Approximate values: calculated results with some random noise added.

This section concerns single-layer WSSe (Se side down) supported on Zn(0001), whose work of separation without relaxation in approximate r²SCAN+rVV10 is 0.0 J/m².
Approximate r²SCAN puts the ideal work of separation with unrelaxed surfaces for MoNi on amorphous Al2O3 (remark: a learned potential made the glass) at about 2.0 J/m².
As for MnZr on amorphous Al2O3 (remark: a learned potential made the glass), the ideal work of separation with unrelaxed surfaces with approximate r²SCAN comes out at about 2.82 J/m².
For the crystalline MoWC2–ZrO2 interface, with 2 O/nm² at the interface (remark: a learned potential made the glass), approximate r²SCAN gives the ideal work of separation with unrelaxed surfaces as about 2.62 J/m².
Approximate r²SCAN predicts the ideal work of separation with unrelaxed surfaces for the crystalline HfTaN2–HfO2 interface (remark: a learned potential made the glass) to be 1.10 J/m².
Note that the approximate r²SCAN+rVV10 work of separation without relaxation for monolayer PbI2 on TaN(100) (remark: the sheet didn't stay whole) is about 1.63 J/m².
